Estimated by a model fitted to DFT

interface between Ni(001) and Ti-ended Ti₂SC(0001) | ML-predicted r2SCAN+rVV10 (remark: this method has passed no lab check, and failed one on pairs that react) | interfacial cleavage energy: 5.14 J/m^2
Pnma LaYO₃(100) with a Pm-3m Ti₃InN(110) overlayer | ML-predicted r2SCAN+rVV10 (remark: this method failed a lab check: work of separation) | work of separation (WoS): 2.41 J/m^2
R-3m KYS₂(10-14) with a Pmn2₁ Cu₂ZnSiS₄(010) overlayer | ML-predicted r2SCAN+rVV10 | work of separation (WoS): 0.45 J/m^2
F-43m ZnTe(110) with a F-43m ZrCoBi(100) overlayer | ML-predicted r2SCAN+rVV10 | work of separation (WoS): 1.04 J/m^2
Fd-3m Si(100) with a Cmme Pb₂OClF(010) overlayer | ML-predicted r2SCAN+rVV10 | work of separation (WoS): 0.74 J/m^2
P4/nmm LaCuOS(001) with a Pm-3m Pd₃Sn(100) overlayer | ML-predicted r2SCAN+rVV10 (remark: this method failed a lab check: work of separation) | work of separation (WoS): 2.52 J/m^2
Fm-3m Cu(110) with an I4/mmm Pt₂Si(112) overlayer | ML-predicted r2SCAN+rVV10 | work of separation (WoS): 2.93 J/m^2
F-43m AlAs(110) with a P4mm BaTiO₃(110) overlayer | ML-predicted r2SCAN+rVV10 | work of separation (WoS): 1.66 J/m^2